Approximate values from a learned model for known or invented materials:

According to ML-r2SCAN+rVV10, Li3Tl3V2Te4S4 in P1 has an electron band mass of 2.13 mₑ. According to ML-r2SCAN meta-GGA, LaRh2Si in Cmcm has a G-modulus of 48.4 GPa. According to ML-HSE06 hybrid DFT, Y3AsS3 in No. 221 has an estimated band gap of 0.74 eV. At the ML-r2SCAN meta-GGA level, an amorphous SiO2/HfO2 stack with an oxide layer whose cations are 75% vanadium and 25% indium (remark: a learned potential made the glass; this method failed a lab check; the HfO2 is largely crystalline) shows a V_t shift of -0.179 V.